Estimates for ideal, clean interfaces

Within surrogate r²SCAN+rVV10, a SnNb2O6(100)/MnTiO3(01-12) stack is found to have a work of separation of 0.7 J/m².